Estimates, from a fitted model

Columns: ML-estimated fundamental gap [electron-volts]; ML-estimated Debye temperature [K]
Ni<sub>2</sub>O<sub>4</sub>Sm = 0.92 430
YPdBi<sub>0.9</sub>Ga<sub>0.1</sub> = 0.15 231
Cu2Bi2GeSe6 [Cc] = 0.79 189
K2Cd3Si2S8 = 3.26 229
Cu<sub>2</sub>Te<sub>0.9</sub>Se<sub>0.1</sub>S<sub>3</sub> = 1.35 265
CaHf0.97Zr0.03O3 = 6.04 518
S<sub>2</sub>TlTm = 1.99 210
Cs<sub>0.8</sub>Ag<sub>1.2</sub>NaErCl<sub>6</sub> [Fm-3m, No. 225] = 4.63 179
H<sub>2</sub>Mn<sub>2</sub>O<sub>3</sub>Zr = 2.56 485
EuS0.25O0.75 = 1.21 311
Ho<sub>2</sub>O<sub>16</sub>Pt<sub>2</sub>W<sub>3</sub> = 2.32 345
Pd<sub>0.8</sub>Be<sub>0.2</sub>F<sub>2</sub> = 2.54 279
Nb5Ag3Se6Cl6O23 = 2.71 290
LiNb<sub>0.26</sub>Ta<sub>0.74</sub>O<sub>3</sub> = 4.11 496
Ba<sub>2</sub>Bi<sub>2</sub>O<sub>2</sub>S<sub>3</sub> = 1.75 206
GaO<sub>9</sub>SbTb<sub>4</sub> = 3.87 381
Ga<sub>2</sub>CuAgSe<sub>3.9</sub>O<sub>0.1</sub> = 1.68 226
FeNO<sub>5</sub>Sr = 2.38 368
Zn<sub>0.99</sub>Cd<sub>0.01</sub>I<sub>2</sub> = 4.42 128
Cs3Zr1.99Ti0.01AsSe11 = 1.56 158
Na2SnS3 = 2.73 234
AsCs<sub>3</sub>Se<sub>11</sub>Ta<sub>2</sub> = 1.48 138
ordered BI0.5Br0.5O = 4.73 178
SSe<sub>4</sub>Sr<sub>5</sub> [Immm, No. 71] = 3.75 265